Surrogate-model predictions

Formula & Space group & Case & Functional & Remark & Result \\
\hline
monoclinic HfO2 & - & F_O-Cu_i pair & estimated HSE06 & - & pair binding energy at total charge +2 -0.09 eV \\
Si & - & C on interstitial sites, q = -2, diamond-cubic & ML-HSE06 & - & hopping barrier for long-range diffusion 0.65 eV \\
rutile SnO2 & - & substitutional Zn on the Sn site with Re substituting for Sn as its nearest neighbour & ML-HSE06 & shallow levels aren't counted & E_C − ε(+2/+1) 2.59 eV \\
SiGe, ordered as zinc blende (the real alloy is random) & - & vacancy on the Si site beside a Sn atom occupying a Ge site & surrogate HSE06 & - & neutral complex dissociation energy 0.78 eV \\
La2O3 & P-3m1 & Co interstitial carrying total charge +3, hexagonal & estimated r2SCAN & - & migration enthalpy 1.37 eV \\
cubic Y2O3 & Ia-3 & Zr atom occupying an Y site beside substitutional In on the Y sublattice & ML-estimated HSE06 & shallow levels aren't counted & thermodynamic charge transition level (-1/-2) from the valence band 5.5 eV \\
β-Ga2O3 & - & nearest-neighbor pair of a vacant gallium site and a vacancy on the gallium site & ML-HSE06 & - & binding energy of the +2 complex 0.78 eV \\
β-Si3N4 & - & Mg_Si-Na_Si complex & ML-HSE06 & shallow levels aren't counted & transition level below conduction band (-1/-2) 4.05 eV \\
monoclinic ZrO2 & - & Nb_Zr substitution beside a Mg_Zr substitution & ML-estimated HSE06 & shallow levels aren't counted & location of ε(+2/+1) above the valence band edge 0.51 eV \\
zinc-blende GaP & F-43m & Li on Ga's site next to Si on P's site & ML-predicted HSE06 & - & charge-neutral pair binding energy 1.01 eV \\
wurtzite GaN & P63mc & 1NN complex of a single C atom replacing Ga with the La_Ga substitutional defect & estimated HSE06 & shallow levels aren't counted & charge transition level (+2/+1) below the conduction band minimum 2.87 eV \\
α-quartz SiO2 & - & arsenic on the silicon site paired with an extra, interstitial iron atom & surrogate HSE06 & shallow levels aren't counted & position of the +2/+1 level above the VBM 1.56 eV \\
Sc2O3 & Ia-3 & interstitial Co atoms, q = 0, bixbyite & ML-estimated HSE06 & - & rate-limiting migration barrier 0.99 eV \\
quartz-type GeO2 & - & Mg_Ge-F_i complex & estimated HSE06 & shallow levels aren't counted & transition level for -2/-3 relative to the VBM 4.15 eV \\
WSe2 & P63/mmc & interstitial ruthenium diffusion, bulk 2H, charge +2 & ML-predicted HSE06 & - & rate-limiting migration barrier 1.53 eV \\
4H-SiC & - & vanadium atom occupying a Si lattice site neighboring a Ni interstitial & estimated HSE06 & - & E_bind for vanadium(Si)^0 + Ni(i)^0 → (vanadium(Si)–Ni(i))^0 (energy cost of separating the pair) 0.79 eV \\
HfSiO4 & - & Co interstitial [+2], zircon-type & ML-estimated r2SCAN & - & kinetic barrier to long-range diffusion 0.58 eV \\
tetragonal SrTiO3 & - & complex of substitutional Mg on the Sr sublattice and Si on the Sr site & ML-HSE06 & - & binding energy for all-neutral constituents 0.07 eV \\
bixbyite In2O3 & - & one Re atom in place of a host In atom next to one Li atom in an interstitial position & ML-HSE06 & - & equilibrium binding energy at mid-gap -1.03 eV \\
diamond-cubic Ge & Fd-3m & complex of the N-on-Ge substitution and Li at an interstitial site at nearest-neighbour separation & ML-HSE06 & - & fixed-charge binding energy (q = 0) 0.98 eV \\
crystalline InGaZnO4, with Ga and Zn ordered in rows & - & Ag on the Ga sublattice directly beside the P-on-Ga substitution & ML-predicted HSE06 & - & energy lowering upon pairing, Ag_Ga(-1) + P_Ga(+2) → Ag_Ga–P_Ga(+1) 1.18 eV \\
ZnS & F-43m & Si migration by the interstitial mechanism, zinc-blende, charge +4 & surrogate r2SCAN & - & migration barrier 2.07 eV \\
bulk hexagonal BN & - & Sc_B-Ta_B complex & ML-HSE06 & - & fixed-charge binding energy (q = -1) 1.28 eV \\
zinc-blende GaSb & - & N on Sb's site next to a vacancy of Ga & ML-estimated HSE06 & shallow levels aren't counted & transition level for -2/-3 relative to the VBM 0.39 eV \\
fluorite CeO2 & - & first-neighbour pair formed by a single C interstitial and an interstitial Cl atom & ML-predicted HSE06 & - & complex binding energy, C_i(-1) + Cl_i(-1) → C_i–Cl_i(-2) 0.7 eV \\
Si2N2O & Cmc21 & He atom at an interstitial site, q = -2, orthorhombic & ML-r2SCAN & - & kinetic barrier to long-range diffusion 0.86 eV \\
TiO2 & I41/amd & Cu_Ti bound to a nearest-neighbour Ti vacancy [-6], anatase & ML-predicted r2SCAN & - & migration energy 1.99 eV \\
InP & - & Mn interstitial in the 0 charge state, zinc-blende & ML-predicted HSE06 & - & migration barrier 0.63 eV \\
ZnTe & F-43m & Co migration by the interstitial mechanism, zinc-blende, charge -1 & ML-estimated r2SCAN & - & migration barrier 0.62 eV \\
molybdenite (MoS2) & P63/mmc & Sb on the Mo site beside Ga replacing a S atom & estimated HSE06 & - & equilibrium binding energy at mid-gap 0.35 eV \\
C & - & mobile interstitial Sb, q = +1, diamond-cubic & ML-r2SCAN & - & kinetic barrier to long-range diffusion 5.73 eV \\
zinc-blende GaAs & - & Te substituting As and migrating via a As vacancy with charge -4 & estimated r2SCAN & - & activation energy for migration 3.3 eV \\